Formula  Space group  Method  IP [eV]
orthorhombic Y2(SeO4)3(021) surface  No. 60  ML-r²SCAN  7.65
orthorhombic Ca2GeO4(101) surface  No. 55  ML-r²SCAN  4.71
antifluorite K2S(331) surface  -  ML-r2SCAN+rVV10  3.49
tetragonal K4BaH6(110) surface  No. 107  ML-r²SCAN  4.02